Surrogate-model predictions

Calculations on Y substituting for W adjacent to the Re-on-W substitution in bulk 2H-WS2 with ML-HSE06 yield a pair binding energy (Re_W(+1) + Y_W(-1) → Re_W–Y_W(0)) of 0.63 eV. With ML-estimated HSE06, we obtain for an Ag_Si substitution next to a Cu atom at an interstitial site in diamond cubic Si (space group Fd-3m) a charge-neutral pair binding energy of 1.23 eV. Calculations on Sr at a site normally held by Ga as a nearest neighbour of substitutional Sb on the In site in In0.5Ga0.5As, with In and Ga in alternate (001) planes (the real alloy is mostly random) with ML-estimated HSE06 yield a binding energy in the neutral charge state of 1.17 eV. With surrogate HSE06, we obtain for interstitial Cr next to interstitial N in anatase TiO2 (space group I41/amd) a binding energy (positive if they attract) (Cr_i(+4) + N_i(+3) → Cr_i–N_i(+7)) of -0.95 eV. Calculations on C on Si's site next to P on O's site in quartz (SiO2) (space group P3221) with estimated HSE06 yield a binding energy associated with C_Si(0) + P_O(+1) → C_Si–P_O(+1) of 2.9 eV. With ML-estimated HSE06, we obtain for a vacancy left by a missing Hf atom paired with the Hf vacancy at nearest-neighbour distance in monoclinic HfO2 a binding energy (positive if they attract) (v_Hf(-2) + v_Hf(-2) → v_Hf–v_Hf(-4)) of 1.39 eV. With ML-estimated HSE06, we obtain for a vacancy of Mo next to interstitial Cu in bulk 2H-MoS2 a binding energy of the pair in charge state -2 of 2.06 eV. With surrogate HSE06, we obtain for an extra F atom between lattice sites and Zr on the Zn sublattice on neighbouring sites in InGaZnO4 (space group P2/m) (an ordered alloy) a charge-conserving binding energy for Zr_Zn(+2) + F_i(0) → Zr_Zn–F_i(+2) of 0.41 eV.